# Output of a DFT surrogate for real and hypothetical materials

ML-hybrid DFT (HSE06) gives interstitial fluorine in rhombohedral F₆MgSn (R3̄, no. 148) (remark: further charges may be stable) a (+/0) thermodynamic transition level above the valence band edge of 1.2 eV.
ML-hybrid DFT (HSE06) gives oxygen replacing arsenic in orthorhombic As₂Ca₂Mg (Cmc2₁, no. 36) (remark: further charges may be stable) a (+/0) thermodynamic transition level above the valence band edge of 1.5 eV.
ML-r2SCAN+rVV10 with HSE06 band edges gives interstitial P in Ga2AsP (R3m) (remark: further charges may be stable) a (+/0) thermodynamic transition level above the valence band edge of 0.6 eV.
ML-PBE0 gives sulfur replacing oxygen in monoclinic FGeLiO₂ (Pm, no. 6) (remark: further charges may be stable) a (+/0) thermodynamic transition level above the valence band edge of 1.9 eV.
ML-r2SCAN with HSE06 band edges predicts that arsenic replacing tin in wurtzite-stannite Cu₂S₄SnZn (remark: further charges may be stable) has a (+/0) thermodynamic transition level above the valence band edge of 0.6 eV.
ML-r2SCAN with HSE06 band edges predicts that an oxygen vacancy defect in cubic Lu₂O₃ (Ia3̄, no. 206) (remark: further charges may be stable) has a (+/0) thermodynamic transition level above the valence band edge of 3.9 eV.
ML-r2SCAN+rVV10 with HSE06 band edges predicts that oxygen replacing fluorine in triclinic BaF₁₂Sb₂ (P1̄, no. 2) (remark: further charges may be stable) has a (+/0) thermodynamic transition level above the valence band edge of 1.6 eV.
ML-hybrid DFT (HSE06) predicts that oxygen replacing manganese in tetragonal MnSn₄Te₅ (I4, no. 79) (remark: further charges may be stable) has a (+/0) thermodynamic transition level above the valence band edge of 0.0 eV.
ML-DD-RSH-CAM predicts that Si on As's site in As2O5 (P41212) (remark: further charges may be stable) has a (+/0) thermodynamic transition level above the valence band edge of 0.9 eV.
ML-hybrid DFT (HSE06) predicts that Nb on Hf's site in HfNI (Pmmn) (remark: further charges may be stable) has a (+/0) thermodynamic transition level above the valence band edge of 1.5 eV.
ML-r2SCAN with HSE06 band edges predicts that barium replacing potassium in monoclinic B₂K₂O₁₀TeY₂ (P2₁/c, no. 14) (remark: further charges may be stable) has a (+/0) thermodynamic transition level above the valence band edge of 4.0 eV.
ML-r2SCAN+rVV10 with HSE06 band edges gives F vacancy in CaSn2F6 (P-1) (remark: further charges may be stable) a (+/0) thermodynamic transition level above the valence band edge of 3.0 eV.
ML-r2SCAN with HSE06 band edges gives a nitrogen vacancy defect in monoclinic BLi₃N₂ (P2₁/c, no. 14) (remark: further charges may be stable) a (+/0) thermodynamic transition level above the valence band edge of 3.5 eV.
ML-r2SCAN with HSE06 band edges gives fluorine replacing oxygen in cubic ordered Mg₀.₂₅Cd₀.₇₅O (P4̄3m, no. 215) (remark: further charges may be stable) a (+/0) thermodynamic transition level above the valence band edge of 1.8 eV.
ML-r2SCAN+rVV10 with HSE06 band edges predicts that tellurium on the calcium site in tetragonal CaCd₂Te₄Zn (I4̄, no. 82) (remark: further charges may be stable) has a (+/0) thermodynamic transition level above the valence band edge of 0.5 eV.
ML-r2SCAN+rVV10 with HSE06 band edges gives tin replacing indium in orthorhombic GaInS₃ (Cmc2₁, no. 36) (remark: further charges may be stable) a (+/0) thermodynamic transition level above the valence band edge of 2.0 eV.
ML-r2SCAN with HSE06 band edges predicts that Ni on Li's site in NaLiO (Pca21) (remark: further charges may be stable) has a (+/0) thermodynamic transition level above the valence band edge of 2.8 eV.
ML-r2SCAN+rVV10 with HSE06 band edges gives V on W's site in W7MoSe16 (P-6m2) (remark: further charges may be stable) a (+/0) thermodynamic transition level above the valence band edge of 0.0 eV.
ML-hybrid DFT (HSE06) predicts that interstitial H in Sr2GaSbO6 (I4/m) (remark: further charges may be stable) has a (+/0) thermodynamic transition level above the valence band edge of 3.2 eV.
ML-r2SCAN with HSE06 band edges gives interstitial nitrogen in monoclinic Ga₂Mg₃N₄ (C2/m, no. 12) (remark: further charges may be stable) a (+/0) thermodynamic transition level above the valence band edge of 1.2 eV.
ML-r2SCAN+rVV10 with HSE06 band edges gives arsenic replacing sulfur in triclinic S₅W₂ (P1, no. 1) (remark: further charges may be stable) a (+/0) thermodynamic transition level above the valence band edge of 0.2 eV.
ML-r2SCAN with HSE06 band edges gives Fe on Si's site in Si3N4 (P63/m) (remark: further charges may be stable) a (+/0) thermodynamic transition level above the valence band edge of 0.5 eV.
ML-hybrid DFT (HSE06) gives S vacancy in PbTe2S5 (Pbcn) (remark: further charges may be stable) a (+/0) thermodynamic transition level above the valence band edge of 0.7 eV.
ML-hybrid DFT (HSE06) predicts that interstitial Y in AgYS2 (R-3m) (remark: further charges may be stable) has a (+/0) thermodynamic transition level above the valence band edge of 2.5 eV.